compound	symmetry	system	theory	remark	result
triclinic Cs2K8CuAs4Rh	P-1, #2	-	ML-HSE06	-	estimated band gap Eg 0.99 eV
orthorhombic BaSr3Li4Cu2S7	Pbcn, #60	-	ML-r2SCAN	-	electronic dielectric constant 5.00
orthorhombic AcSiNO6	Pmmn, #59	temperature: 300	ML-r2SCAN+D4	-	isotope-pure κph at room temperature, averaged over directions (BTE, r2SCAN) 3.9 W m⁻¹ K⁻¹
triclinic Ag2VO2(SbO4)	P-1, #2	(001) face, from the bulk band edges	ML-r2SCAN	-	E_vac − E_VBM 6.60 eV
monoclinic ZrB3	C2/m, #12	-	ML-r2SCAN	-	ρ(300 K) 14.0 μΩ-cm
Ru3Tl/a-HfSiO4 stack	-	-	ML-r2SCAN	a learned potential made the glass	unrelaxed work of separation 0.35 J/m2
melt-quenched amorphous Si37Ta63	-	-	ML-r2SCAN+rVV10	a learned potential made the glass	per-atom formation energy -0.28 eV per atom
SiGe (12.5% Ge)/InGaP (62.5% In) on a (001) GaAs substrate	-	-	ML-HSE06 + SOC	this method failed a lab check	band offset VBM(Si0.875Ge0.125) − VBM(In0.625Ga0.375P) 0.34 eV